Y₆CuZn₅(011) surface (space group I222) / ML-r²SCAN / work function: 3.18 eV